Estimated by a model fitted to DFT

Compound & Space group & Case & Method & Remark & Result \\
\hline
F3 Y1 & Pnma, orthorhombic & diffusion of interstitial B, orthorhombic, q = -1 & ML-r2SCAN & - & migration barrier 1.07 eV \\
Hf1 O2 & Pca2₁, orthorhombic & Nb–Lu defect pair (Nb_Hf–Lu_Hf) & ML-predicted HSE06 & - & binding energy of the complex (positive if bound) for (Lu_Hf-Nb_Hf) (q = -5) from Lu_Hf (q = -1) + Nb_Hf (q = -4) -0.42 eV \\
beta-Si3N4 & P63/m & C on Si's site next to Zr on Si's site & ML-predicted HSE06 & - & binding energy of the complex (positive if bound) for (C_Si-Zr_Si) (q = 0) from C_Si (q = 0) + Zr_Si (q = 0) 0.73 eV \\
LaAlO3 & R-3c & Hf migration by the interstitial mechanism, rhombohedral, charge +4 & ML-HSE06 & - & migration barrier 2.79 eV \\
4H-SiC & P6₃mc, hexagonal & Ga–F defect pair (Ga_C–F_C) & ML-HSE06 & shallow levels aren't counted & (+/0) thermodynamic transition level above the valence band edge 1.38 eV \\
α-quartz GeO2 & P3121 & P on Ge's site next to Ti on Ge's site & ML-estimated HSE06 & - & binding energy of the complex (positive if bound) for (P_Ge-Ti_Ge) (q = +1) from P_Ge (q = +1) + Ti_Ge (q = 0) 0.27 eV \\
diamond cubic Si & Fd-3m & Pd on Si's site next to Pt on Si's site & estimated HSE06 & - & binding energy of the complex (positive if bound) for (Pd_Si-Pt_Si) (q = -2) from Pd_Si (q = -1) + Pt_Si (q = -1) 1.02 eV \\
zinc-blende SiGe & F-43m & vacancy of Si next to interstitial Be, an ordered alloy & ML-predicted HSE06 & - & binding energy of the complex (positive if bound) for (V_Si-Beᵢ) (q = +1) from V_Si (q = -1) + Beᵢ (q = +2) 1.87 eV \\
α-Al₂O₃ & R3̄c, rhombohedral & Cr–F defect pair (Crᵢ–F_O) & ML-HSE06 & shallow levels aren't counted & (-/2-) thermodynamic transition level above the valence band edge 7.77 eV \\
2H-AlN & - & Li–Ni defect pair (Liᵢ–Ni_Al) & ML-predicted HSE06 & - & binding energy of the complex (positive if bound) for EF = Ev + Eg/2 0.93 eV \\
B1 N1 & F4̄3m, cubic & Li–H defect pair (Liᵢ–Hᵢ) & ML-HSE06 & - & binding energy of the complex (positive if bound) for p-type limit, EF = Ev -0.01 eV \\
O2 Sn1 & P4₂/mnm, tetragonal & diffusion of interstitial Re, rutile, q = +3 & ML-predicted r2SCAN & - & migration barrier 1.5 eV \\
β-Ga₂O₃ & - & F–Fe defect pair (Fᵢ–Fe_Ga) & ML-HSE06 & shallow levels aren't counted & (-/2-) thermodynamic transition level above the valence band edge 4.06 eV \\
diamond-cubic Ge & Fd-3m & N on Ge's site next to interstitial F & ML-predicted HSE06 & - & binding energy of the complex (positive if bound) for EF = Ev + Eg/2 1.06 eV \\
O2 Ti1 & I4₁/amd, tetragonal & diffusion of O-site F via O vacancies, anatase, q = +3 & surrogate r2SCAN & - & migration barrier 1.31 eV \\
rock-salt MgO & - & vacancy–C defect pair (V_Mg–C_O) & ML-predicted HSE06 & - & binding energy of the complex (positive if bound) for (C_O-V_Mg) (q = -3) from C_O (q = -1) + V_Mg (q = -2) -0.79 eV \\
wurtzite GaN & P6₃mc, hexagonal & S–Cu defect pair (S_N–Cu_Ga) & ML-estimated HSE06 & - & binding energy of the complex (positive if bound) for (Cu_Ga-S_N) (q = 0) from Cu_Ga (q = -1) + S_N (q = +1) 1.09 eV \\
cubic Sc₂O₃ & Ia3̄, cubic & Cl–vacancy defect pair (Clᵢ–V_O) & ML-estimated HSE06 & - & binding energy of the complex (positive if bound) for (V_O-Clᵢ) (q = +2) from V_O (q = +2) + Clᵢ (q = 0) 1.26 eV \\
Ca1 F2 & Fm3̄m, cubic & diffusion of interstitial Hf, fluorite-type, q = +2 & estimated r2SCAN & - & migration barrier 1.91 eV \\
alpha-quartz SiO₂ & - & H–Ga defect pair (Hᵢ–Ga_Si) & estimated HSE06 & shallow levels aren't counted & (+/0) thermodynamic transition level below the conduction band edge 7.55 eV \\
ZnSe & F-43m & Fe migration by the interstitial mechanism, zinc-blende, charge 0 & ML-r2SCAN & - & migration barrier 0.56 eV \\
zinc-blende GaSb & F4̄3m, cubic & H–Cl defect pair (Hᵢ–Cl_Sb) & surrogate HSE06 & - & binding energy of the complex (positive if bound) for (Cl_Sb-Hᵢ) (q = -1) from Cl_Sb (q = 0) + Hᵢ (q = -1) 1.02 eV \\
C & Fd3̄m, cubic & diffusion of C-site Co via C vacancies, diamond-cubic, q = +1 & ML-r2SCAN & - & migration barrier 7.76 eV \\
CuAu-type In₀.₅Ga₀.₅As & - & Si–Mg defect pair (Si_Ga–Mg_In), an ordered alloy & estimated HSE06 & - & binding energy of the complex (positive if bound) for neutral defects 0.9 eV \\